Surrogate-model predictions

Crystal; Functional; Remark; Result
tetragonal titanium aluminide (101)/rhombohedral sodium lutetium sulfide (0001); ML-predicted r2SCAN+rVV10; this method failed a lab check: work of separation; work of separation (WoS) 0.49 J/m²
rhombohedral diyttrium carbide (0001)/hexagonal gallium nitride (10-10); ML-predicted r2SCAN+rVV10; this method failed a lab check: work of separation; work of separation (WoS) 2.67 J/m²
hexagonal Pt2B (0001)/cubic V3Sb (110); ML-predicted r2SCAN+rVV10; -; work of separation (WoS) 5.11 J/m²
monoclinic tantalum diantimonide (10-1)/orthorhombic magnesium dititanate (001); ML-predicted r2SCAN+rVV10; this method failed a lab check: work of separation; work of separation (WoS) 0.76 J/m²
rhombohedral RbHoS2 (10-14)/trigonal magnesium chloride (0001); ML-predicted r2SCAN+rVV10; -; work of separation (WoS) 0.22 J/m²
NaCl-type sodium iodide (100)/α-CaF2 (111); ML-predicted r2SCAN+rVV10; -; work of separation (WoS) 0.24 J/m²
rhombohedral magnesium cyanamide (01-12)/hexagonal aluminum nitride (10-10); ML-predicted r2SCAN+rVV10; -; work of separation (WoS) 1.95 J/m²
film of silver (111) on corundum-structured gallium oxide (11−20); ML-predicted r2SCAN+rVV10; this method failed a lab check: a work of adhesion's change between two substrates; interfacial cleavage energy 0.86 J/m²
hexagonal technetium (0001)/tetragonal copper zinc germanium selenide (101); ML-predicted r2SCAN+rVV10; this method failed a lab check: work of separation; work of separation (WoS) 2.58 J/m²
cubic cobalt aluminide (100)/monoclinic Pt3Si (110); ML-predicted r2SCAN+rVV10; -; work of separation (WoS) 4.56 J/m²
P4/nmm PbClF(001) on Immm LiC(011); ML-predicted r2SCAN+rVV10; -; work of separation (WoS) 0.26 J/m²
cubic zirconium carbide (100)/cubic germanium (110); ML-predicted r2SCAN+rVV10; this method failed a lab check: work of separation; work of separation (WoS) 2 J/m²
hexagonal beryllium (0001)/cubic indium antimonide (111)A; ML-predicted r2SCAN+rVV10; this method failed a lab check: work of separation; work of separation (WoS) 0.95 J/m²
MgCu2-type HfMo2 (110)/cubic ZrRu (110); ML-predicted r2SCAN+rVV10; -; work of separation (WoS) 4.21 J/m²
P4/mbm Hf3Ge2(110) on Cmcm ZrSi(001); ML-predicted r2SCAN+rVV10; -; work of separation (WoS) 3.99 J/m²
cubic BaNbO3 (111)/rhombohedral trinickel diselenide (10-11); ML-predicted r2SCAN+rVV10; -; work of separation (WoS) 2.27 J/m²